Approximate values from a learned model (not first-principles results):

Calculations on 1L-SnSe supported on Nb2CS2 with ML-r2SCAN+rVV10 with HSE06 band edges (remark: this method failed a lab check) yield an electron Schottky barrier of 1.6 eV.

Calculations on PtAu3 (R-3m) with ML-r²SCAN yield an unscreened plasma frequency of 7.5 eV.

Calculations on Cr on Cu's site in Cu2CdGeTe3S (Cm) (in the growth that favours it most) with ML-r2SCAN+rVV10 with HSE06 band edges (remark: further charges may be stable) yield a formation energy with the Fermi level at midgap of 1.6 eV.

Calculations on LaGaO3/BaTiO3 on Sr0.5Pb0.5TiO3(001) with an ML model of a dielectric-dependent hybrid with spin–orbit coupling (remark: this method failed a lab check) yield a ΔEc (second layer relative to the first layer) of -2.2 eV.

With ML-HSE06 with spin–orbit coupling, we obtain for InAs0.75Sb0.25/Zn0.125Mg0.875S0.375Te0.625 on Zn0.5Mg0.5Te(110) (remark: this method failed a lab check) a ΔEc (second layer relative to the first layer) of 1.3 eV.

Calculations on the (2-1-16) surface of Zr6ScN3 (R3) with ML-r²SCAN yield a γ_surf of 2.0 J m⁻².

Calculations on Mg3Al2Sn3 (#5) with ML-HSE06 yield an estimated Eg of 0.0 eV.

Calculations on amorphous Bi87Si13 with ML-HSE06 (remark: a learned potential made the glass) yield an estimated E_gap (excl. tail states) of 1.5 eV.

Calculations on GdInGe2As2Se2 (R-3) with ML-HSE06+D3 yield a formation energy per atom of -0.6 eV per atom.

Calculations on K3Ta2NbO9 (#65) with ML-HSE06 yield an ε∞ of 4.7.

Calculations on TiSb7 (#115) with ML-r²SCAN yield an unscreened plasma frequency of 2.7 eV.

With ML-r2SCAN with HSE06's shift, we obtain for amorphous HfO2-doped Ta2O5 (21.4 mol% HfO2) (remark: a learned potential made the glass; this method failed a lab check) an estimated optical gap E_opt from Tauc extrapolation of 4.7 eV.